In place of calculations or measurements, all entries below give a machine-learned model's estimate of what the named method would yield. Some random noise has been added.

Checked the ML-HSE06 binding energy (cost of moving the two defects far apart, all species neutral) for Y2O3 containing W on the Y sublattice and the O vacancy as nearest neighbours and got about 0.2 eV.
Within ML-HSE06, the neutral binding energy (referenced to the two isolated neutral defects, positive if pairing is favoured) for the product of an extra Mo atom between lattice sites falling into an empty O lattice site in bixbyite Y2O3 comes to about 1.86 eV.
Applied to a pair of adjacent defects in rutile SnO2 comprising one Fe atom in an interstitial position and one P atom in place of a host O atom, ML-HSE06 gives the pair binding strength (energy by which the neutral pair lies below its separate neutral constituents) as 2.6 eV.
Property: pair binding strength (energy by which the neutral pair lies below its separate neutral constituents); system: In occupying one Zn site as a nearest neighbour of C at a site normally held by Zn in ZnSe (F-43m); ML-HSE06 value: 1.0 eV.
Density functional theory with ML-HSE06 puts the defect-defect binding energy for a complex of substitutional Cd on the Hf site and substitutional Br on the O site at nearest-neighbour separation in polar orthorhombic HfO2 (remark: all defects neutral) at 5.84 eV.
At the ML-HSE06 level, the binding energy (separated minus paired, all defects neutral) for the 1NN complex of the Sc_Zn substitutional defect with Ti occupying one Zn site in zinc-blende ZnTe is 0.5 eV.
Applied to a pair of adjacent defects in InGaZnO4 (P2/m) comprising the V_O defect and one Au atom in an interstitial position (remark: all defects neutral), ML-HSE06 gives the defect-defect binding energy as about 3.7 eV.
For the nearest-neighbour configuration of the Cu interstitial and a single Be atom replacing Hf in monoclinic HfO2, we find the ML-HSE06 pair dissociation energy (energy needed to split the neutral pair into isolated neutral defects) to be about 5.3 eV.
Within the ML-HSE06 approximation, the binding energy (cost of moving the two defects far apart, all species neutral) for the nearest-neighbour pair of a single Au interstitial and a single Mo atom replacing Ge in rutile GeO2 takes the value about 1.3 eV.
Within the ML-HSE06 approximation, the binding energy (separated minus paired, all defects neutral) for an interstitial Na atom with the Y-on-Si substitution as its nearest neighbour in Si3N4 takes the value 4.96 eV.
The ML-HSE06 prediction for the neutral binding energy (referenced to the two isolated neutral defects, positive if pairing is favoured) of the Cu_In substitutional defect adjacent to one B atom in an interstitial position in InP (F-43m) is 2.7 eV.
[ML-HSE06] The defect-pair binding energy for the product of a single Pd interstitial falling into an empty Ga lattice site in β-Ga2O3 (remark: all defects neutral) is 8.9 eV.
Result for the Zn-on-Si substitution as a nearest neighbour of Cd on the Zr sublattice in zircon, ZrSiO4, ML-HSE06 level, neutral-pair binding energy (positive when the pair is more stable than its separate neutral parts): 0.0 eV.
ML-HSE06 puts the pairing energy (isolated neutral defects minus neutral pair, positive if bound) for substitutional Au on the Al site as a nearest neighbour of the Ta-on-Al substitution in LaAlO3 (R-3c) at 4.35 eV.
For the neutral-pair binding energy for Sn at a site normally held by Sr immediately neighbouring the W_i defect in tetragonal SrTiO3, the ML-HSE06 value is 2.2 eV.
Evaluating the binding energy (separated minus paired, all defects neutral) for tetragonal SrTiO3 containing one Se atom in place of a host O atom and Sb on the O sublattice as nearest neighbours with ML-HSE06 gives 0.99 eV.
